# ML estimates for known or invented materials (not calculations)

| Formula | Space group | System | Functional | Remark | Result |
|---|---|---|---|---|---|
| HfSe2 | #166 | La_Hf defect | ML-DFT-HSE06 | further charges may be stable | (0/-) defect level above the top of the valence band 0.0 eV |
| Au in Ta at 900 K | - | - | ML-DFT-r2SCAN | - | grain boundary segregation free energy -0.5 eV |
| Ba4Zn2CuRu2O12 | #40 | - | ML-r²SCAN0 | without LO-TO splitting | highest-frequency Γ mode without LO–TO splitting 757 cm^-1 |
| O4MoIr3 | #139 | (001) facet | ML-DFT-r2SCAN | - | γ_surf 1.0 J m⁻² |
| CaCo2PdO6 | R3 | - | ML-r²SCAN+U | - | G-modulus 88 GPa |
| Ca5NiF6 | #12 | (40-1) facet, from the bulk band edges | ML-DFT-HSE06 | - | ionization energy 3.1 eV |
| LiBiTe2O8 | #15 | - | ML-r²SCAN+U | without LO-TO splitting | highest-frequency Γ mode without LO–TO splitting 792 cm^-1 |
| Zr3O | #193 | (10-11) facet | ML-DFT-r2SCAN | - | γ_surf 1.9 J m⁻² |
| Ca2In3Si | #217 | - | ML-DFT-r2SCAN | without LO-TO splitting | highest-frequency Γ mode without LO–TO splitting 258 cm^-1 |
| amorphous Si42Y34B24 oxide | - | - | ML-DFT-r2SCAN | a learned potential made the glass | static relative permittivity 8 |
| TaB2 (10-11) (P6/mmm) on top of Ge (100) (Fd-3m) | - | - | ML-r²SCAN+rVV10 with HSE06 band edges | this method failed a lab check | barrier height ΦBn 0.6 eV |
| NiSi on top of β-Ga2O3 (-201) | - | - | ML-DFT-r2SCAN | - | interfacial energy -0.2 J m⁻² |
| Cd0.8125Mg0.1875S0.0625Te0.9375/Hg0.125Zn0.375Mg0.5S0.125Te0.875 heterojunction, pseudomorphic on CdTe(001) | - | - | ML-HSE06 + SOC | this method failed a lab check | valence band offset ΔEv (positive if lower in Hg0.125Zn0.375Mg0.5S0.125Te0.875) 0.0 eV |
| FCaIn2As2 | #23 | - | ML-r²SCAN+rVV10 | - | G-modulus 19 GPa |
| La2NdMg5Co4S8 | I4/mmm | (310) surface | ML-DFT-r2SCAN | - | vacuum work function 3.3 eV |
| NaBa4SbO7 | #186 | - | ML-DFT-r2SCAN | - | static dielectric constant ε0 16 |